* α-PbO2-type F2Mg, (110) face: ML-DFT-r2SCAN ionization potential 9.04 eV
* SeTeW in P6_3mc, (11-20) face: ML-r2SCAN+D4 ionization potential 4.90 eV
* MgZrN2 in R-3m, (0001) surface: ML-DFT-r2SCAN ionization potential 3.60 eV
* Li3O4Sb in I-43m, (110) face: ML-DFT-r2SCAN ionization potential 6.23 eV
* GeLi2O3 in C2/m, (10-1) face: ML-DFT-r2SCAN ionization potential 6.39 eV
* AlN2P in I-42d, (001) face: ML-DFT-r2SCAN ionization potential 5.43 eV
* AgInSe2 in I-42d, (100) face: ML-DFT-r2SCAN ionization potential 5.70 eV
* GaIn2Li3Te6 in I-42d, (110) face: ML-DFT-r2SCAN ionization potential 5.77 eV
* C6H8AgBrN2 in P2_1/c, (210) face: ML-DFT-r2SCAN ionization potential 5.77 eV
* GaInP2 in R3m, (11-20) face: ML-DFT-r2SCAN ionization potential 5.41 eV
* CsCu3O2 in P-3m1, (0001) face: ML-r2SCAN+rVV10 ionization potential 2.18 eV
* BiK3S3 in P2_12_12_1, (011) face: ML-DFT-r2SCAN ionization potential 4.10 eV